crystal	space group	system	method	remark	charge-state transition level (+/0) referenced to the VBM [eV]
PuF4	P21/c	S on F's site	ML-hybrid DFT (HSE06)	further charges may be stable	2.30
zinc pyroarsenate	C2/c, no. 15	point defect Se_As	ML-DD-RSH-CAM	further charges may be stable	4.65
MgZnTe2	Cm, no. 8	point defect Zn_i	ML-hybrid DFT (HSE06)	further charges may be stable	1.60
LiBe4P3	P1, no. 1	point defect Sn_P	ML-DD-RSH-CAM	further charges may be stable	0.37
Ba3Nb2SeO10	P-1, no. 2	point defect Ni_Ba	ML-hybrid DFT (HSE06)	further charges may be stable	0.76
indium borate	R-3c, no. 167	point defect Be_B	ML-r²SCAN with HSE06 band edges	further charges may be stable	0.65
Cu2ZnSiSe4	Pmn21	Mg on Cu's site	ML-hybrid DFT (HSE06)	further charges may be stable	1.69
PtO2	Pnnm	F on O's site	ML-hybrid DFT (HSE06)	further charges may be stable	1.38